Machine-learning estimates, not calculations

formula	space group	case	theory	result
4H-SiC	P63mc	Sb on C's site next to a vacancy of Si	ML-predicted HSE06	complex binding energy for Sb<sub>C</sub><sup>+</sup> + Vac<sub>Si</sub><sup>0</sup> -> (Sb<sub>C</sub>-Vac<sub>Si</sub>)<sup>+</sup> (energy cost of separating the pair) 3.82 eV
c-indium oxide	-	pair made of Al on the In site and Nb on the In site	ML-predicted HSE06	complex binding energy for E<sub>F</sub> at midgap (energy cost of separating the pair) 0.11 eV
IGZO (InGaZnO<sub>4</sub>)	P2/m	pair made of Al on the Zn site and an interstitial Li atom, ordered alloy structure	ML-estimated HSE06	complex binding energy for E<sub>F</sub> at the CBM (energy cost of separating the pair) -0.42 eV
hafnium oxide (HfO<sub>2</sub>)	Pca2<sub>1</sub>	pair made of Y on the Hf site and a native Hf interstitial	estimated HSE06	complex binding energy for Y<sub>Hf</sub><sup>-</sup> + Hf<sub>i</sub><sup>3-</sup> -> (Y<sub>Hf</sub>-Hf<sub>i</sub>)<sup>4-</sup> (energy cost of separating the pair) -0.07 eV
alpha-quartz germanium dioxide	P3<sub>1</sub>21	pair made of C on the O site and S on the O site	ML-estimated HSE06	complex binding energy for C<sub>O</sub><sup>0</sup> + S<sub>O</sub><sup>0</sup> -> (C<sub>O</sub>-S<sub>O</sub>)<sup>0</sup> (energy cost of separating the pair) 0.99 eV
zinc-blende ZnS	F-43m	vacancy of Zn next to interstitial C	ML-estimated HSE06	complex binding energy for Vac<sub>Zn</sub><sup>2-</sup> + C<sub>i</sub><sup>0</sup> -> (Vac<sub>Zn</sub>-C<sub>i</sub>)<sup>2-</sup> (energy cost of separating the pair) 1.15 eV
zinc telluride (ZnTe)	F-43m	pair made of an interstitial Co atom and an interstitial Li atom	ML-estimated HSE06	complex binding energy for E<sub>F</sub> at the VBM (energy cost of separating the pair) -0.21 eV
β-Ga2O3	C2/m	Cd on Ga's site next to a vacancy of Ga	ML-HSE06	complex binding energy for Cd<sub>Ga</sub><sup>-</sup> + Vac<sub>Ga</sub><sup>+</sup> -> (Cd<sub>Ga</sub>-Vac<sub>Ga</sub>)<sup>0</sup> (energy cost of separating the pair) 0.41 eV
zinc-blende gallium arsenide	F-43m	pair made of Ta on the Ga site and Zn on the Ga site	surrogate HSE06	complex binding energy for Ta<sub>Ga</sub><sup>+</sup> + Zn<sub>Ga</sub><sup>-</sup> -> (Ta<sub>Ga</sub>-Zn<sub>Ga</sub>)<sup>0</sup> (energy cost of separating the pair) 0.33 eV
zirconium silicate (ZrSiO<sub>4</sub>)	I4<sub>1</sub>/amd	pair made of Ca on the Si site and a native Zr interstitial	surrogate HSE06	complex binding energy for Ca<sub>Si</sub><sup>2-</sup> + Zr<sub>i</sub><sup>4+</sup> -> (Ca<sub>Si</sub>-Zr<sub>i</sub>)<sup>2+</sup> (energy cost of separating the pair) 3.94 eV
romarchite (tin monoxide)	-	pair made of C on the Sn site and Cl on the O site	ML-HSE06	complex binding energy for neutral defects (energy cost of separating the pair) 0.79 eV
low quartz (silica)	-	pair made of Be on the Si site and C on the O site	surrogate HSE06	complex binding energy for Be<sub>Si</sub><sup>0</sup> + C<sub>O</sub><sup>0</sup> -> (Be<sub>Si</sub>-C<sub>O</sub>)<sup>0</sup> (energy cost of separating the pair) 5.38 eV
wurtzite beryllium oxide	P6<sub>3</sub>mc	pair made of Fe on the Be site and Ta on the Be site	surrogate HSE06	complex binding energy for E<sub>F</sub> at the VBM (energy cost of separating the pair) -2.68 eV
monoclinic ZrO2	P21/c	Nb on Zr's site next to interstitial Fe	surrogate HSE06	complex binding energy for E<sub>F</sub> at midgap (energy cost of separating the pair) -0.1 eV
HZO (HfZrO<sub>4</sub>)	Pc	pair made of Si on the O site and Ta on the Hf site, ordered alloy structure	surrogate HSE06	complex binding energy for Si<sub>O</sub><sup>2-</sup> + Ta<sub>Hf</sub><sup>+</sup> -> (Si<sub>O</sub>-Ta<sub>Hf</sub>)<sup>-</sup> (energy cost of separating the pair) 1.3 eV
carbon (C)	Fd-3m	pair made of a Bi substitutional and an interstitial Cu atom	ML-HSE06	complex binding energy for Bi<sub>C</sub><sup>0</sup> + Cu<sub>i</sub><sup>0</sup> -> (Bi<sub>C</sub>-Cu<sub>i</sub>)<sup>0</sup> (energy cost of separating the pair) 2.06 eV